Wherever a method is named below, the value is a machine-learned estimate of what it would give, not a calculation or measurement. Some random noise has been added.

For Ca (111) on N-ended Ta₂N (112̄1) with H impurities at 2.9e14 cm⁻² trapped beneath the film (remark: not checked against measurements), the ML-estimated r²SCAN relaxed work of adhesion is about 1.62 J/m^2.
Property: binding energy (positive if they attract) (between neutral defects); system: platinum at an interstitial site next to vanadium at an interstitial site in diamond cubic silicon; ML-estimated HSE value: 1.2 eV.
The E_bind (neutral pair from neutral constituents, energy cost of separating the pair) obtained with ML-estimated HSE for the tin–zirconium complex (Sn(Si)–Zrᵢ) in zinc blende SiGe (an ordered alloy) is 0.1 eV.
According to ML-estimated r²SCAN, the best-site segregation energy (interface minus semiconductor interior) for interstitial Sc at the junction of ZrH and Si (110) (remark: an idealized interface) equals -2.6 eV.
This section concerns CoAl (110) on C54-structured TiSi₂ (111) with 11.1 atoms/nm² of C between them (remark: this method has passed no lab check, and failed one on pairs that react), whose impurity-modified work of separation in ML-estimated r²SCAN+rVV10 is 2.3 J/m^2.
As for H on O's site next to Sr on Sn's site in rutile SnO2 (P42/mnm), the binding energy (neutral pair from neutral constituents, positive = bound) with ML-estimated HSE comes out at about 2.0 eV.
